Machine-learning estimates, not calculations

Calculations on P63/mmc Re(10-10) on P63/mcm Nb5N6(10-10) with ML-r2SCAN+rVV10 yield an interfacial work of separation of 3.83 J m⁻².

Calculations on I4/mmm TiH2(101) on Pbcm TlF(001) with ML-r2SCAN+rVV10 (remark: this method failed a lab check: work of separation) yield an interfacial work of separation of 0.77 J m⁻².

Calculations on the CoGe (100)/K3Sb (10-11) interface with ML-r2SCAN+rVV10 (remark: this method failed a lab check: work of separation) yield an interfacial work of separation of 0.93 J m⁻².

With ML-r2SCAN+rVV10, we obtain for the TiW (100) [bcc (100)]/LaSe (100) interface an interfacial work of separation of 1.78 J m⁻².

Calculations on C2/m NbSb2(001) on Immm Li2PdO2(001) with ML-r2SCAN+rVV10 (remark: this method failed a lab check: work of separation) yield an interfacial work of separation of 1.3 J m⁻².

With ML-r2SCAN+rVV10, we obtain for the Nd (0001)/MgAu (110) interface an interfacial work of separation of 2.08 J m⁻².

Calculations on Fm-3m Al(100) on Fdd2 Sr3As4(110) with ML-r2SCAN+rVV10 (remark: this method failed a lab check: work of separation) yield an interfacial work of separation of 0.99 J m⁻².

Calculations on the Nb3Pt (110)/TmNiSb (110) interface with ML-r2SCAN+rVV10 (remark: this method failed a lab check: work of separation) yield an interfacial work of separation of 3.17 J m⁻².

Calculations on the trigonal La2O3 (0001)/Nd2O2S (0001) interface with ML-r2SCAN+rVV10 yield an interfacial work of separation of 2.08 J m⁻².

With ML-r2SCAN+rVV10, we obtain for the t-ZrO2 (001)/BaB2O4 (11-20) interface an interfacial work of separation of 1.18 J m⁻².

Calculations on Pm-3m ScPt3(111) on Fm-3m Rh(100) with ML-r2SCAN+rVV10 yield an interfacial work of separation of 4.34 J m⁻².

Calculations on the YB2 (11-20)/Cu (110) interface with ML-r2SCAN+rVV10 yield an interfacial work of separation of 3.22 J m⁻².

With ML-r2SCAN+rVV10, we obtain for the Mo3Si (100)/YPd3 (111) interface an interfacial work of separation of 3.38 J m⁻².

Calculations on the NbTe4 (100)/RuAl2 (111) interface with ML-r2SCAN+rVV10 (remark: this method failed a lab check: work of separation) yield an interfacial work of separation of 1.18 J m⁻².

With ML-r2SCAN+rVV10, we obtain for Pnma Ni2Si(100) on R-3m PdCoO2(0001) an interfacial work of separation of 4.81 J m⁻².

Calculations on the BaPd (010)/CaCd2Sb2 (10-11) interface with ML-r2SCAN+rVV10 (remark: this method failed a lab check: work of separation) yield an interfacial work of separation of 0.96 J m⁻².

Calculations on the NiGe (101)/LaRh (010) interface with ML-r2SCAN+rVV10 yield an interfacial work of separation of 2.55 J m⁻².

Calculations on I4/mmm BaO2(001) on Cmc21 Ge2ON2(110) with ML-r2SCAN+rVV10 yield an interfacial work of separation of 1.24 J m⁻².

Calculations on the Sc2C (0001)/CoCr2O4 (111) interface with ML-r2SCAN+rVV10 (remark: this method failed a lab check: work of separation) yield an interfacial work of separation of 3.23 J m⁻².

Calculations on F-43m CdTe(111)A on Immm RbO(011) with ML-r2SCAN+rVV10 yield an interfacial work of separation of 0.32 J m⁻².

Calculations on the Pt (110)/Ag2SO4 (001) interface with ML-r2SCAN+rVV10 (remark: this method failed a lab check: work of separation) yield an interfacial work of separation of 1.57 J m⁻².

Calculations on R-3m Ba3V2O8(01-12) on Pnma CaH2(011) with ML-r2SCAN+rVV10 yield an interfacial work of separation of 0.92 J m⁻².

With ML-r2SCAN+rVV10, we obtain for Pm-3m NbRh3(100) on P-3m1 Pr2O3(0001) (remark: this method failed a lab check: work of separation) an interfacial work of separation of 1.92 J m⁻².

Calculations on the IrO2 (110)/AlNbO4 (110) interface with ML-r2SCAN+rVV10 (remark: this method failed a lab check: work of separation) yield an interfacial work of separation of 1.49 J m⁻².

Calculations on Cu (001)/α-silicon nitride-type Si3N4 (0001) with ML-r2SCAN+rVV10 (remark: this method failed its lab check) yield an interfacial work of separation of 1.93 J m⁻².

Calculations on the ErAs (100)/Ag2F (01-11) interface with ML-r2SCAN+rVV10 yield an interfacial work of separation of 1.54 J m⁻².

Calculations on I4/mmm MoSi2(101) on Pnnm PtGe2(010) with ML-r2SCAN+rVV10 yield an interfacial work of separation of 2.51 J m⁻².

Calculations on Sb (0001)/LaInO3 (100) with ML-r2SCAN+rVV10 (remark: this method failed a lab check: a work of adhesion's change between two substrates) yield an interfacial work of separation of 0.53 J m⁻².

With ML-r2SCAN+rVV10, we obtain for the V2C (110)/InP (110) interface (remark: this method failed a lab check: work of separation) an interfacial work of separation of 3.7 J m⁻².

Calculations on the LiTaO3 (11-20)/TlF (100) interface with ML-r2SCAN+rVV10 yield an interfacial work of separation of 0.36 J m⁻².

With ML-r2SCAN+rVV10, we obtain for the As (0001)/KAuO2 (011) interface (remark: this method failed a lab check: work of separation) an interfacial work of separation of 0.41 J m⁻².

With ML-r2SCAN+rVV10, we obtain for Cmcm AgCuS(010) on F-43m VFeSb(110) an interfacial work of separation of 2.03 J m⁻².